Surrogate-model predictions

formula, symmetry, system, theory, remark, result
cubic Y₂O₃, "Ia-3, No. 206", molybdenum dopant on an yttrium site neighboring a germanium dopant on an yttrium site, ML-predicted hybrid DFT (HSE06), -, binding energy (positive if they attract) (Ge_Y(+1) + Mo_Y(+2) → Ge_Y–Mo_Y(+3)) 0.17 eV
monoclinic ZrO2, P21/c, Be on Zr's site next to interstitial N, surrogate hybrid DFT (HSE06), shallow levels aren't counted, transition level above valence band (+3/+1) 1.11 eV
Si, -, substitutional platinum neighboring substitutional gold, ML-estimated hybrid DFT (HSE06), shallow levels aren't counted, transition level above valence band (+1/0) 0.31 eV
bixbyite Sc₂O₃, "Ia-3, No. 206", "scandium-vacancy-assisted migration of scandium-site strontium, net charge -4", ML-estimated DFT (r2SCAN), -, migration barrier 2.74 eV
GaN, -, sodium dopant on a gallium site neighboring an iron dopant on a gallium site, ML-estimated hybrid DFT (HSE06), -, binding energy (positive if they attract) (Fe_Ga(0) + Na_Ga(-1) → Fe_Ga–Na_Ga(-1)) 0.37 eV
4H-SiC, "P6₃mc, No. 186", "silicon-vacancy-assisted migration of silicon-site indium, triply positive", surrogate DFT (r2SCAN), -, migration barrier 5.42 eV
α-Al₂O₃, "R-3c, No. 167", beryllium dopant on an aluminum site neighboring a beryllium dopant on an aluminum site, ML-hybrid DFT (HSE06), -, binding energy (positive if they attract) (Be_Al(-1) + Be_Al(0) → Be_Al–Be_Al(-1)) 0.37 eV
monoclinic HfO2, P21/c, N on O's site next to Si on O's site, ML-hybrid DFT (HSE06), -, binding energy (positive if they attract) (N_O(-1) + Si_O(-2) → N_O–Si_O(-3)) -0.33 eV
α-quartz SiO₂, -, fluorine at an interstitial site neighboring an yttrium dopant on a silicon site, ML-hybrid DFT (HSE06), shallow levels aren't counted, transition level above valence band (+2/+1) 0.07 eV
CdTe, -, chlorine at an interstitial site neighboring a hafnium dopant on a cadmium site, ML-hybrid DFT (HSE06), shallow levels aren't counted, transition level below conduction band (+3/+1) 1.48 eV
ZrHfO₄, "Pc, No. 7", "chromium at an interstitial site neighboring an yttrium dopant on a zirconium site, ordered alloy", ML-hybrid DFT (HSE06), -, binding energy (positive if they attract) (between neutral defects) 3.53 eV
Ge, -, vanadium at an interstitial site neighboring substitutional gallium, ML-estimated hybrid DFT (HSE06), -, binding energy (positive if they attract) (Ga_Ge(-1) + vanadium_i(+1) → Ga_Ge–vanadium_i(0)) 0.52 eV
AlN, -, aluminum self-interstitial neighboring a germanium dopant on an aluminum site, ML-hybrid DFT (HSE06), -, binding energy (positive if they attract) (Fermi level at the valence band's top) -1.75 eV
wurtzite ZnO, P63mc, Fe on Zn's site next to In on Zn's site, ML-estimated hybrid DFT (HSE06), -, binding energy (positive if they attract) (between neutral defects) 0.08 eV
zinc-blende SiGe, -, "silicon-site vacancy neighboring a nitrogen dopant on a silicon site, ordered alloy", estimated hybrid DFT (HSE06), shallow levels aren't counted, transition level above valence band (-1/-2) 0.87 eV
anatase TiO₂, -, magnesium dopant on a titanium site neighboring a calcium dopant on a titanium site, surrogate hybrid DFT (HSE06), -, binding energy (positive if they attract) (Ca_Ti(0) + Mg_Ti(+1) → Ca_Ti–Mg_Ti(+1)) 0.76 eV